Surrogate-model predictions

At the estimated r2SCAN+rVV10 level, BaAg5(0001) on Nb5Si3(101) shows a W_sep of 2.28 J m-2. According to estimated r2SCAN+rVV10, InTe(111) on Pd4Se(001) has a W_sep of 2.6 J m-2. At the estimated r2SCAN+rVV10 level, VN(100) on Na3OCl(110) (remark: this method failed a lab check: work of separation) shows a W_sep of 0.63 J m-2. According to estimated r2SCAN+rVV10, CuPN2(100) on Bi4Te3(10-14) has a W_sep of 1.35 J m-2. At the estimated r2SCAN+rVV10 level, CaHCl(001) on HfSe3(101) shows a W_sep of 0.26 J m-2. According to estimated r2SCAN+rVV10, SiO2(001) (P41212) on Ge3N4(10-10) has a W_sep of 1.86 J m-2. At the estimated r2SCAN+rVV10 level, Fd-3m LaRu2(110) on Fm-3m Pt(100) shows a W_sep of 4.5 J m-2. According to estimated r2SCAN+rVV10, MgB2(10-11) on BaPd(010) has a W_sep of 1.23 J m-2. According to estimated r2SCAN+rVV10, Pm-3m YAg(111) on Pnma PtSi(011) has a W_sep of 3.01 J m-2. According to estimated r2SCAN+rVV10, Pn-3m Cu2O(110) on I4/m Ba2CaWO6(112) has a W_sep of 1.22 J m-2. According to estimated r2SCAN+rVV10, P63/mmc Ti2GaN(0001) on Cmcm BaPd(010) has a W_sep of 1.44 J m-2. At the estimated r2SCAN+rVV10 level, P63/mmc ScTe(10-10) on Im-3m Ta(110) shows a W_sep of 1.49 J m-2. At the estimated r2SCAN+rVV10 level, CaAg(111) on LaP(100) (remark: this method failed a lab check: work of separation) shows a W_sep of 1.1 J m-2. According to estimated r2SCAN+rVV10, P212121 Ag2GeO3(001) on Pn-3m Ag2O(100) has a W_sep of 1.59 J m-2. According to estimated r2SCAN+rVV10, P63/mmc CuS(0001) on P-6m2 TaN(11-20) has a W_sep of 2.59 J m-2. According to estimated r2SCAN+rVV10, Pm-3m HoMg(100) on I-42d ZnCN2(110) (remark: this method failed a lab check: work of separation) has a W_sep of 1.89 J m-2. At the estimated r2SCAN+rVV10 level, Pm-3m FeNi3(110) on Pm-3m BaNbO3(100) shows a W_sep of 2.74 J m-2. At the estimated r2SCAN+rVV10 level, NbSe2(0001) on PrB6(111) shows a W_sep of 0.82 J m-2. According to estimated r2SCAN+rVV10, ZrNi3(10-10) on Gd2BiO2(001) has a W_sep of 2.79 J m-2. According to estimated r2SCAN+rVV10, Cmcm Pd3Te2(010) on R-3m SmSI(0001) (remark: this method failed a lab check: work of separation) has a W_sep of 0.32 J m-2. At the estimated r2SCAN+rVV10 level, MoSi2(110) on hexagonal ZnS(0001)A (remark: this method failed a lab check: work of separation) shows a W_sep of 1.27 J m-2. At the estimated r2SCAN+rVV10 level, a V(110) coating on ThO2(110) (remark: this method failed a lab check: a work of adhesion's change between two substrates) shows a W_sep of 1.69 J m-2. According to estimated r2SCAN+rVV10, hexagonal NbN(10-12) on MgGeP2(101) (remark: this method failed a lab check: work of separation) has a W_sep of 2.82 J m-2. According to estimated r2SCAN+rVV10, Pm-3n V3Si(110) on R-3c Ni3C(10-14) has a W_sep of 6.19 J m-2. At the estimated r2SCAN+rVV10 level, a Cu3Au(111) coating on ZnTiO3(10−14) (remark: this method failed a lab check: a work of adhesion's change between two substrates) shows a W_sep of 0.94 J m-2. At the estimated r2SCAN+rVV10 level, a Ru(0001) coating on corundum-type Al2O3(0001) (remark: this method failed a lab check: a work of adhesion's change between two substrates) shows a W_sep of 1.17 J m-2. At the estimated r2SCAN+rVV10 level, MgCu2(111) on MgO2H2(0001) (remark: this method failed a lab check: work of separation) shows a W_sep of 0.91 J m-2. At the estimated r2SCAN+rVV10 level, an Y(0001) coating on SnO(001) (remark: this method failed a lab check: a work of adhesion's change between two substrates) shows a W_sep of 1.08 J m-2. According to estimated r2SCAN+rVV10, Sn(110) on CaCd2P2(10-11) (remark: this method failed a lab check: work of separation) has a W_sep of 0.67 J m-2. According to estimated r2SCAN+rVV10, PtSb(10-10) on ZrRh3(100) has a W_sep of 2.8 J m-2. According to estimated r2SCAN+rVV10, Pnma Nb2C(100) on Pm-3m HfIr3(100) has a W_sep of 4.71 J m-2. According to estimated r2SCAN+rVV10, CrO2(101) on TiW(111) [bcc (111)] has a W_sep of 5.34 J m-2.